These calculated values have been blurred a little, so none is exact.

Result for S on C's site next to Sn on C's site in C (Fd-3m), approximate r²SCAN level, (2+/+) CTL above the VBM: 1.3 eV.
Approximate HSE puts the (3−/5−) CTL above the VBM for F at the O position complexed with a vacant Hf site (FO–VHf) in polar orthorhombic HfO2 (Pca2_1, orthorhombic) (remark: F_O–v_Hf(-5) may not be converged; F_O–v_Hf can rearrange into a lower defect) at 5.77 eV.
Based on approximate HSE, the (0/2−) CTL above the VBM for Y at the Hf position complexed with the H interstitial (Y_{Hf}–H_{i}) in ferroelectric orthorhombic HfO2 is estimated at about 3.81 eV.
In approximate r²SCAN, the (0/2−) CTL above the VBM associated with Li on Zn's site next to Li on Zn's site in zinc-blende ZnSe (F-43m) is about -0.35 eV.
With approximate HSE, the (+/0) CTL above the VBM for Al at the Ti position complexed with Nb at the Ti position (AlTi–NbTi) in anatase TiO2 (I4_1/amd, tetragonal) is 0.9 eV.
With approximate PBE0, the (2+/+) CTL above the VBM for Ge at the Al position complexed with La at the Al position (GeAl–LaAl) in corundum (Al2O3) is 1.25 eV.
Using approximate r²SCAN, we find that the (0/2−) CTL above the VBM for Sb on Ge's site next to a vacancy of Ge in rutile GeO2 (P42/mnm) (remark: the host may rearrange around Sb_Ge–v_Ge(0)) is 0.2 eV.
For the (−/3−) CTL above the VBM for Sc at the Hf position complexed with Sn at the Hf position (ScHf–SnHf) in monoclinic HfO2 (P2_1/c, monoclinic), the approximate PBE0 value is 5.41 eV.
